Estimates, from a fitted model

Columns: ML-estimated ε_0; ML-estimated volume per atom [Å³]; ML-estimated highest zone-center phonon frequency [cm⁻¹]; ML-estimated shear modulus [GPa]; ML-estimated band-gap energy [eV]
Ba5Re2N2O15 (P-3m1), 14, 15.2, 1218, 23.8, 2.6
Dy2O4Zn, 13, 14.2, 656, 59, 4.5
Ce0.0045Ba2TbNbIn0.0135O6.04, 40, 15.2, 803, 77, 3.7
Ba2HoTa0.02Nb0.98Ce0.018O6.036, 40, 15.0, 809, 83, 3.8
Ba3MnMo2O9, 31, 13.8, 785, 64, 1.4
H5NaO14Pb4Rb2Zn2, 13, 13.1, 1525, 23.7, 2.4
Cs3O4V, 8, 23, 833, 11.2, 4.1
CsF8HPtSr, 5.4, 15.7, 1091, 11.7, 3.3
germanium carbide, 10, 11.9, 772, 164, 2.6
Li0.05Ti0.02Ni0.744Zn0.186O, 13, 9.4, 609, 80, 3.4
Ta2MgSiO8, 18, 11.2, 1015, 85, 4.8
AgAs3O12Sr4, 11, 14.6, 902, 33.4, 3.4
FeGd2NdO6, 24, 13.2, 661, 69, 2.6
GdKO2, 13, 16.7, 449, 48.5, 5.3
ErTiNbO6 (Pbcn), 25, 11.9, 869, 73, 3.6
CoCu3O9Ta2, 17, 11.2, 804, 54, 2.2